{"compound": "ZnBaMg2S4", "space_group": "I-42m", "method": "ML-DFT-r2SCAN", "lattice contribution to the thermal conductivity at 300 K (directional average, single isotope per element, r2SCAN + BTE) [W/m·K]": 3.9}
{"compound": "(100)-oriented PrC6N9 surface", "space_group": "Cmcm", "system": "from the bulk band edges", "method": "ML-DFT-HSE06", "remark": "4f levels left out", "ionization energy [eV]": 7.80}
{"compound": "(140)-oriented Co4Ta2Ca3O12 surface", "space_group": "Pmc21", "method": "ML-DFT-r2SCAN", "specific surface energy [J m⁻²]": 1.18}
{"compound": "NiSb (10-10) (P63/mmc)/SrTe (100) (Fm-3m) interface", "method": "ML-r²SCAN+rVV10", "remark": "this method failed a lab check", "interfacial work of separation [J m⁻²]": 0.43}
{"compound": "α-Ti3SiC2", "system": "Si_Ti + Ti_Si antisite pair, charge: 0", "method": "ML-DFT-r2SCAN", "formation energy of a close antisite pair [eV]": 3.72}
{"compound": "Ba2Ca4TiSi2P8", "space_group": "P-4m2", "method": "ML-DFT-HSE06", "estimated band gap E_g [eV]": 0.80}
{"compound": "NbSc2B5", "space_group": "Cmcm", "method": "ML-DFT-r2SCAN", "estimated band gap E_g [eV]": 0.00}
{"compound": "Ca-terminated CaZrO3 (010)–Cu (111) interface", "method": "ML-r²SCAN+rVV10 with HSE06 band edges", "n-SBH [eV]": 2.15}
{"compound": "monolayer HfSe2 supported on IrO2 (110)", "method": "ML-r²SCAN+rVV10 with HSE06 band edges", "remark": "this method failed a lab check", "n-SBH [eV]": 0.87}
{"compound": "Co3Ni2S8", "space_group": "P63mc", "method": "ML-DFT-r2SCAN", "remark": "without LO-TO splitting", "highest-frequency Γ mode without LO–TO splitting [cm⁻¹]": 420}
{"compound": "Ba3Ni/a-HfO2 interface", "method": "ML-DFT-r2SCAN", "remark": "a learned potential made the glass", "unrelaxed work of separation [J m⁻²]": 2.34}
{"compound": "Sr-terminated SrHfO3 (101)–CuZn (110) interface", "method": "ML-r²SCAN+rVV10 with HSE06 band edges", "n-SBH [eV]": 2.57}
{"compound": "Sr4GeS5", "space_group": "I4", "system": "Cl_S", "method": "ML-DFT-HSE06", "remark": "further charges may be stable", "donor level (+1/0) above E_v [eV]": 2.93}
{"compound": "(010)-oriented Mo6AlSe8 surface", "space_group": "P-1", "method": "ML-DFT-r2SCAN", "workfunction [eV]": 5.27}
{"compound": "FeGa2Ca5Sb3", "space_group": "P1", "method": "ML-DFT-r2SCAN", "resistivity ρ at 300 K [μΩ cm]": 134}
{"compound": "YLaSr2Se4", "space_group": "P2/m", "system": "v_Se⁰, in the selenium-rich limit", "method": "ML-r²SCAN+rVV10", "defect formation enthalpy ΔH_f [eV]": 5.12}
{"compound": "NiAu2La", "space_group": "I4/mmm", "method": "ML-DFT-r2SCAN", "E_form [eV atom⁻¹]": -0.47}
{"compound": "MgTe", "space_group": "P63/mmc", "system": "Cu_Mg", "method": "ML-r²SCAN+rVV10 with HSE06 band edges", "remark": "further charges may be stable", "acceptor level (0/−1) above E_v [eV]": 0.51}
{"compound": "PbZnVO5H", "space_group": "P212121", "method": "ML-r²SCAN+U", "B_0 [GPa]": 76}
{"compound": "monolayer HfSe2 supported on Ir (111)", "method": "ML-r²SCAN+rVV10 with HSE06 band edges", "remark": "this method failed a lab check", "n-SBH [eV]": 0.43}
{"compound": "AgAu2Te", "space_group": "P2/m", "method": "ML-r²SCAN+rVV10", "B_0 [GPa]": 71}
{"compound": "Ir5Rh4Cu4", "space_group": "I4/m", "method": "ML-DFT-r2SCAN", "estimated band gap E_g [eV]": 0.00}
{"compound": "WAcLi4BrO7", "space_group": "C2/m", "method": "ML-DFT-HSE06", "estimated band gap E_g [eV]": 3.48}
{"compound": "double-layer Sb2Se3", "method": "ML-r²SCAN+rVV10", "remark": "this method failed a lab check", "work of adhesion [J m⁻²]": 0.302}